# Output of a DFT surrogate for real and hypothetical materials (not calculations)

| crystal | space group | theory | mean lattice thermal conductivity with one isotope of each element at 300 K by the Boltzmann equation in r2SCAN [W/(m K)] |
|---|---|---|---|
| MgIn2N2 | P63/mmc | ML-r2SCAN+rVV10 | 10.3 |